Estimated by a model fitted to DFT

Cmce CoGe2(111) on Pnma Cr3C2(001) by surrogate r2SCAN+rVV10 => work of separation 3.59 J/m²